crystal  method  result
cubic SiGe(110) covered by tetragonal tin dioxide (100)  ML-r²SCAN+rVV10 with HSE06 band edges  valence band offset of SnO2 with respect to SiGe -3.3 eV
cubic indium phosphide (110) covered by trigonal BaMg2As2(10-11)  ML-r²SCAN+rVV10 with HSE06 band edges  valence band offset of BaMg2As2 with respect to InP 0.3 eV
rhombohedral RbLuSe2(0001) covered by rhombohedral Bi2GeTe4(0001)  ML-r²SCAN+rVV10 with HSE06 band edges  valence band offset of Bi2GeTe4 with respect to RbLuSe2 -0.8 eV
cubic boron arsenide (110) covered by trigonal CaZn2As2(10-11)  ML-r²SCAN+rVV10 with HSE06 band edges  valence band offset of CaZn2As2 with respect to BAs 0.6 eV
I-42d AgInS2(101) on P42/mnm SnO2(100)  ML-r²SCAN+rVV10 with HSE06 band edges  valence band offset of AgInS2 with respect to SnO2 2.6 eV
I-42d ZnSnSb2(110) on C2/m SrBi2O4(100)  ML-r²SCAN+rVV10 with HSE06 band edges  valence band offset of ZnSnSb2 with respect to SrBi2O4 2.4 eV
cubic silicon(100) covered by orthorhombic cesium sulfide (001)  ML-r²SCAN+rVV10 with HSE06 band edges  valence band offset of Cs2S with respect to Si -1.3 eV
cubic barium stannate (110) covered by tetragonal tungsten trioxide (001)  ML-r²SCAN+rVV10 with HSE06 band edges  valence band offset of WO3 with respect to BaSnO3 -0.4 eV